Approximate values from a learned model for real and hypothetical materials

Calculations on Ba2Zr8ZnP3 (Cmmm) with ML-r2SCAN yield a mean acoustic wave velocity of 2.83 km s⁻¹.

Calculations on Rh3Cu4Zn2 (C2/m) with ML-r2SCAN yield a mean acoustic wave velocity of 2.73 km s⁻¹.